# Approximate values from a learned model for possibly hypothetical materials (not simulated directly)

When Ca-Si-In-W-O glass (cation ratio Ca:Si:In:W = 49:31:13:7) is calculated with ML-r2SCAN (remark: a learned potential made the glass), the low-frequency dielectric constant is 11.
We ran ML-r2SCAN on Si-B-Li-Al-O glass (cation ratio Si:B:Li:Al = 45:24:23:8) (remark: a learned potential made the glass) and found that its low-frequency dielectric constant is 5.0.
We ran ML-r2SCAN on Si-Y-Zn-Ca-O glass (cation ratio Si:Y:Zn:Ca = 69:17:8:6) (remark: a learned potential made the glass) and found that its low-frequency dielectric constant is 7.0.
When amorphous Ge25Ga28Se47 is calculated with ML-r2SCAN (remark: a learned potential made the glass), the low-frequency dielectric constant is 16.